Surrogate-model predictions

ML-estimated r2SCAN+rVV10 run on trigonal Ti6O(0001)/413 MAX phase AlTi4N3(0001) interface finished: work of separation = 4.8 J/m²
ML-estimated r2SCAN+rVV10 run on A15 Nb3Au(100)/anti-Ruddlesden–Popper Ca4Bi2O(001) interface (remark: this method failed a lab check: work of separation) finished: work of separation = 1.4 J/m²